Surrogate-model predictions (not calculations).

ML-r²SCAN gives NaHg2O2I (P6222) an estimated Eg^dir (with SOC) of 2.11 eV.
ML-r²SCAN predicts that hexagonal Hf6PdBi2 (P-62m, #189) has an unscreened plasma energy of the conduction electrons of 3.27 eV.
ML-r²SCAN gives monoclinic Pr5YVFe2Pd6 (Pm, #6) a vm of 1.96 km/s.
ML-r²SCAN gives monoclinic Rb2(OH)F (P2_1/m, #11) an estimated direct band gap of 4.36 eV.
ML-r²SCAN gives tetragonal Ni2PtIn (P4/mmm, #123) a Young's modulus E of 201 GPa.
ML-r2SCAN+rVV10 shifted to the HSE06 gap gives monoclinic C14H10HgN6S2 (C2/c, #15) a long-wavelength index of refraction of 1.89.
ML-r²SCAN predicts that hexagonal BaHg3 (P6_3/mmc, #194) has a universal elastic anisotropy index of 0.81.
ML-r²SCAN predicts that Zr7ScTi4In4N4 (Pmmm) has an absorptive part of the interband relative permittivity at 0.5 eV of 52.
ML-r²SCAN gives Sc2V4Si3N3 (C2/c) a resistivity scaling figure of merit ρλ for the best axis of 19.7 ×10⁻¹⁶ Ω m².
ML-r2SCAN, against HSE06's band edges gives Sb on Zr's site in ZrO2 (P21/c) a depth ΔE of the deepest defect level from the closer of Ec and Ev of 1.95 eV.
ML-r2SCAN and r2SCAN+rVV10 predicts that Ba3Bi2Te2S4 (R-3m) has an αe of 62.1 Å³ per formula unit.
ML-r2SCAN+rVV10 gives zircon-type TaBO4(110) on a delafossite CuCrO2(1-102) substrate an interfacial dipole of 1.00 eV.
ML-r2SCAN+rVV10 predicts that orthorhombic LaTiSbS6 (Pnma, #62) has a phonon free energy Fph(50 K) of 37.2 meV atom⁻¹.
ML-r²SCAN predicts that monoclinic ScNiSe3 (C2/m, #12) has a cohesive energy Ec including the spin-orbit interaction of 4.20 eV per atom.
ML-r²SCAN gives orthorhombic LaAu2Sn5 (Immm, #71) an absorptive part of the interband relative permittivity at 0.75 eV of 74.
ML-r²SCAN gives orthorhombic Ti9O2N8 (Pmmn, #59) a DFT+SOC formation energy of -2.13 eV per atom.